Machine-learning estimates, not calculations

| compound | symmetry | case | method | result |
|---|---|---|---|---|
| monoclinic HfO2 | P21/c | Nb on Hf's site next to W on Hf's site | estimated HSE06 | pair binding energy for (Nb_Hf–W_Hf)[+] from Nb_Hf[+] + W_Hf[0] (isolated defects minus complex) 0.05 eV |
| rutile titanium dioxide | - | selenium substituting for oxygen neighboring antimony substituting for titanium | ML-HSE06 | pair binding energy for (Sb_Ti–Se_O)[3+] from Sb_Ti[+] + Se_O[2+] (isolated defects minus complex) -0.14 eV |
| c-silicon | - | sodium in an interstitial position neighboring a silicon vacancy | ML-predicted HSE06 | pair binding energy for (v_Si–Na_i)[+] from v_Si[0] + Na_i[+] (isolated defects minus complex) 0.53 eV |
| α-quartz silica | - | lithium in an interstitial position neighboring carbon substituting for silicon | ML-HSE06 | pair binding energy for (C_Si–Li_i)[+] from C_Si[0] + Li_i[+] (isolated defects minus complex) 0.23 eV |